Estimates for ideal, clean interfaces

According to ML-r2SCAN+rVV10, Pb(001) on NaTaO3(010) (orthorhombic perovskite structure) (remark: this method failed a lab check: a work of adhesion's change between two substrates) has a work of separation of 0.4 J/m². According to ML-r2SCAN+rVV10, the Na2O(111) (antifluorite type)/CuAu(101) interface (remark: this method failed a lab check: a work of adhesion's change between two substrates) has a work of separation of 0.6 J/m². According to ML-r2SCAN+rVV10, P63/mmc ZrNi3(10-10) on P63/mmc Lu(10-10) has a work of separation of 4.2 J/m². At the ML-r2SCAN+rVV10 level, Ti3AlN(100) (Pm-3m) with a MoO2(010) (P21/c) overlayer shows a work of separation of 2.8 J/m². According to ML-r2SCAN+rVV10, TaTe4(100) (P4/mcc) with a Mo5Si3(100) (I4/mcm) overlayer has a work of separation of 1.7 J/m². According to ML-r2SCAN+rVV10, P63/mmc Ti2InN(0001) on Cc Cu2SiS3(010) (remark: this method failed a lab check: work of separation) has a work of separation of 3.5 J/m². At the ML-r2SCAN+rVV10 level, LaB6(111) (Pm-3m) with a ZrH2(101) (I4/mmm) overlayer shows a work of separation of 1.8 J/m². At the ML-r2SCAN+rVV10 level, Co2FeAl(110) (Fm-3m) with an Ac(110) (Fm-3m) overlayer shows a work of separation of 2.6 J/m². At the ML-r2SCAN+rVV10 level, Ti3SiC2(10-12) (P63/mmc) with a Dy(0001) (P63/mmc) overlayer shows a work of separation of 3.1 J/m². According to ML-r2SCAN+rVV10, Pm-3m CsAu(110) on Fd-3m Ge(100) has a work of separation of 1.1 J/m². According to ML-r2SCAN+rVV10, P4/mbm YB4(001) on Ia-3 In2O3(100) (remark: this method failed a lab check: work of separation) has a work of separation of 3.2 J/m². At the ML-r2SCAN+rVV10 level, ScPt3(100) (Pm-3m) with a Ti2AlN(0001) (P63/mmc) overlayer shows a work of separation of 5.8 J/m². According to ML-r2SCAN+rVV10, Li2ZrF6(20-21) (P-31m) with a CoSn2(101) (I4/mcm) overlayer (remark: this method failed a lab check: work of separation) has a work of separation of 0.2 J/m². At the ML-r2SCAN+rVV10 level, Pnnm PtGe2(101) on P63/mmc C(0001) shows a work of separation of 0.4 J/m². According to ML-r2SCAN+rVV10, Bi2Te2S(0001) (R-3m) with a C(0001) (P63/mmc) overlayer (remark: this method failed a lab check: work of separation) has a work of separation of 0.3 J/m². According to ML-r2SCAN+rVV10, CaBr2(010) (Pnnm) with a TaB2(10-12) (P6/mmm) overlayer (remark: this method failed a lab check: work of separation) has a work of separation of 0.8 J/m².